Task: estimate the ML-r2SCAN+rVV10 result for a-Si0.63Mg0.28Al0.09O1.68 (remark: a learned potential made the glass).
Answer: Young's modulus of elasticity 83 GPa

Task: estimate the ML-DFT (r2SCAN) result for amorphous Fe87W13 (remark: a learned potential made the glass; the modulus is about 15% above a fully relaxed glass's).
Answer: Young's modulus of elasticity 158 GPa

Q: What does ML-r2SCAN+rVV10 give for amorphous Pb43La30Al27 oxide (remark: a learned potential made the glass)?
A: The Young's modulus of elasticity is 51.1 GPa.

Task: estimate the ML-r2SCAN+rVV10 result for a-Se0.55Ge0.41As0.04 (remark: a learned potential made the glass).
Answer: Young's modulus of elasticity 24.2 GPa

Q: What does ML-r2SCAN+rVV10 give for a-As0.39Se0.35Ge0.2Sb0.06 (remark: a learned potential made the glass)?
A: The Young's modulus of elasticity is 24.5 GPa.

Task: estimate the ML-DFT (r2SCAN) result for amorphous Fe60B33N7 (remark: a learned potential made the glass; the modulus is about 15% above a fully relaxed glass's).
Answer: Young's modulus of elasticity 214 GPa

Q: What does ML-r2SCAN+rVV10 give for amorphous Si68B17Al15 oxide (remark: a learned potential made the glass)?
A: The Young's modulus of elasticity is 61 GPa.

Task: estimate the ML-r2SCAN+rVV10 result for amorphous B73Si22Al5 oxynitride with 24% N (remark: a learned potential made the glass).
Answer: Young's modulus of elasticity 57 GPa

Task: estimate the ML-DFT (r2SCAN) result for Ni0.42B0.37Pd0.21 amorphous alloy (remark: a learned potential made the glass; the modulus is about 15% above a fully relaxed glass's).
Answer: Young's modulus of elasticity 137 GPa

Q: What does ML-r2SCAN+rVV10 give for a-W0.48Si0.28Ga0.24O2.36 (remark: a learned potential made the glass)?
A: The Young's modulus of elasticity is 41.2 GPa.

Q: What does ML-r2SCAN+rVV10 give for a-B0.81Mg0.19Ox (remark: a learned potential made the glass)?
A: The Young's modulus of elasticity is 50.5 GPa.

Q: What does ML-r2SCAN+rVV10 give for a-P0.52N0.48 (mass density 2.735 g cm⁻³) (remark: a learned potential made the glass)?
A: The Young's modulus of elasticity is 197 GPa.

Task: estimate the ML-r2SCAN+rVV10 result for amorphous Zr40Si21Y21Ti18 oxynitride with 50% N (remark: a learned potential made the glass).
Answer: Young's modulus of elasticity 139 GPa

Q: What does ML-DFT (r2SCAN) give for Fe0.65Sc0.35 amorphous alloy (remark: a learned potential made the glass; the modulus is about 15% above a fully relaxed glass's)?
A: The Young's modulus of elasticity is 89 GPa.

Task: estimate the ML-r2SCAN+rVV10 result for a-Ge0.38S0.37La0.25 (remark: a learned potential made the glass).
Answer: Young's modulus of elasticity 52.8 GPa

Task: estimate the ML-r2SCAN+rVV10 result for amorphous Al86Sr7B7 oxide (remark: a learned potential made the glass).
Answer: Young's modulus of elasticity 135 GPa

Task: estimate the ML-r2SCAN+rVV10 result for a-S0.63Te0.37 (remark: a learned potential made the glass).
Answer: Young's modulus of elasticity 14.8 GPa

Q: What does ML-r2SCAN+rVV10 give for a-Al0.43Ge0.31Y0.26O1.66 (remark: a learned potential made the glass)?
A: The Young's modulus of elasticity is 111 GPa.

Q: What does ML-r2SCAN+rVV10 give for a-Te0.55S0.35Si0.06As0.04 (remark: a learned potential made the glass)?
A: The Young's modulus of elasticity is 17.2 GPa.

Q: What does ML-r2SCAN+rVV10 give for amorphous As44Sb15S29Se12 (remark: a learned potential made the glass)?
A: The Young's modulus of elasticity is 19.3 GPa.

Task: estimate the ML-r2SCAN+rVV10 result for a-Lu0.49Hf0.26Zr0.25O1.75 (remark: a learned potential made the glass).
Answer: Young's modulus of elasticity 132 GPa

Task: estimate the ML-r2SCAN+rVV10 result for amorphous silicon aluminum zirconium strontium oxynitride (Si0.42Al0.23Zr0.23Sr0.12O0.591N0.783) (remark: a learned potential made the glass).
Answer: Young's modulus of elasticity 140 GPa

Task: estimate the ML-DFT (r2SCAN) result for amorphous Ni38Ti38B24 (remark: a learned potential made the glass; the modulus is about 15% above a fully relaxed glass's).
Answer: Young's modulus of elasticity 156 GPa

Q: What does ML-DFT (r2SCAN) give for Fe0.62B0.27Ba0.11 amorphous alloy (remark: a learned potential made the glass; the modulus is about 15% above a fully relaxed glass's)?
A: The Young's modulus of elasticity is 94 GPa.

Q: What does ML-r2SCAN+rVV10 give for a-Si0.61Na0.22Zr0.17O1.67 (remark: a learned potential made the glass)?
A: The Young's modulus of elasticity is 63 GPa.

Q: What does ML-r2SCAN+rVV10 give for a-S0.52Sb0.48 (remark: a learned potential made the glass)?
A: The Young's modulus of elasticity is 20.8 GPa.

Q: What does ML-r2SCAN+rVV10 give for amorphous Bi46Hf50N4 at 2.503 g/cm³ (remark: a learned potential made the glass)?
A: The Young's modulus of elasticity is 76 GPa.

Q: What does ML-r2SCAN+rVV10 give for a-Al0.44Si0.31Hf0.25O1.78 (remark: a learned potential made the glass)?
A: The Young's modulus of elasticity is 114 GPa.

Task: estimate the ML-r2SCAN+rVV10 result for a-Ge0.41Se0.25Si0.19Te0.15 (remark: a learned potential made the glass).
Answer: Young's modulus of elasticity 40.7 GPa

Task: estimate the ML-r2SCAN+rVV10 result for a-Zr0.53La0.37Ti0.1O1.81 (remark: a learned potential made the glass).
Answer: Young's modulus of elasticity 109 GPa

Task: estimate the ML-r2SCAN+rVV10 result for a-Te0.73Ge0.17Se0.1 (remark: a learned potential made the glass).
Answer: Young's modulus of elasticity 18.5 GPa

Q: What does ML-r2SCAN+rVV10 give for a-Y0.53Ti0.18Si0.14Hf0.15O1.74 (remark: a learned potential made the glass)?
A: The Young's modulus of elasticity is 116 GPa.